UEu2K4Ge4O16(1-10) surface (P-1, #2), from the bulk band edges by ML-hybrid DFT (HSE06) -> ionization energy 6.61 eV
OsSc2NaO6(011) surface (P2_1/c, #14), from the bulk band edges by ML-DFT (r2SCAN) -> ionization energy 3.61 eV
zinc metagermanate (ZnGeO3) (Cmcm, #63), (001) surface, from the bulk band edges by ML-hybrid DFT (HSE06) -> ionization energy 8.51 eV
NiZnO2(116) surface (I4_1/amd, #141), from the bulk band edges by ML-r2SCAN+U -> ionization energy 5.26 eV
AlS (I4/mmm), (211) surface, from the bulk band edges by ML-DFT (r2SCAN) -> ionization energy 5.04 eV
nickel dioxide (NiO2) (P6_3mc, #186), (10-10) surface, from the bulk band edges by ML-r2SCAN+U -> ionization energy 8.02 eV
CrAuCdS3 (P21/m), (12-2) surface, from the bulk band edges by ML-hybrid DFT (HSE06) -> ionization energy 5.72 eV
CaZnS2O6(100) surface (Pnma, #62), from the bulk band edges by ML-r2SCAN+U -> ionization energy 7.21 eV
HfMn2O6(11-21) surface (P-31m, #162), from the bulk band edges by ML-r2SCAN+U -> ionization energy 7.47 eV
SrScAgTe3 (Cmcm), (001) surface, from the bulk band edges by ML-r2SCAN+rVV10 -> ionization energy 4.70 eV
C6H7AmN2O3Pb (P21/c), (010) surface, from the bulk band edges by ML-r2SCAN+rVV10 -> ionization energy 4.18 eV
SbO(NbO4) (P212121), (110) surface, from the bulk band edges by ML-hybrid DFT (HSE06) -> ionization energy 9.77 eV